Output of a DFT surrogate for materials that may not exist:

When a solid solution of nitrogen in nickel at a temperature of 600 K is calculated with ML-r²SCAN, the free energy of grain boundary segregation is -0.85 eV.
We ran ML-r²SCAN on a solid solution of cadmium in nickel at a temperature of 900 K and found that its free energy of grain boundary segregation is -0.72 eV.
When a solid solution of bismuth in copper at a temperature of 900 K is calculated with ML-r²SCAN, the free energy of grain boundary segregation is -1.00 eV.
We ran ML-r²SCAN on a solid solution of lead in rhodium at a temperature of 700 K and found that its free energy of grain boundary segregation is -0.87 eV.
When a solid solution of sodium in gold at a temperature of 450 K is calculated with ML-r²SCAN, the free energy of grain boundary segregation is -0.26 eV.
We ran ML-r²SCAN on Co in Pd at 600 K and found that its free energy of grain boundary segregation is -0.17 eV.
We ran ML-r²SCAN on a solid solution of phosphorus in copper at a temperature of 550 K and found that its free energy of grain boundary segregation is -0.87 eV.
We ran ML-r²SCAN on a solid solution of zinc in iridium at a temperature of 600 K and found that its free energy of grain boundary segregation is -0.31 eV.